Surrogate-model predictions for possibly hypothetical materials (not calculations):

With ML-r²SCAN, we obtain for the (10-13) surface of Y8VGa2P2S5 (space group P-6m2) a surface formation energy of 1.09 J/m2.
With an ML model of the study of adsorption in HSE06 (starting from r²SCAN+rVV10's structures), we obtain for the (010) surface of AgSi2Sb3 (space group Cc) a COOH adsorption energy (HSE06) of -0.73 eV.